Estimated by a model fitted to DFT

- ZnGaInO4 [P2/m], gallium-site iron next to zinc-site tin, an ordered alloy: surrogate HSE06 binding energy (positive if they attract) (Fe_Ga(-1) + Sn_Zn(+2) → Fe_Ga–Sn_Zn(+1)) 0.84 eV
- h-BN [P63/mmc], boron-site gallium next to antisite nitrogen on the boron sublattice: ML-predicted HSE06 binding energy (positive if they attract) (Ga_B(0) + N_B(+2) → Ga_B–N_B(+2)) 0.69 eV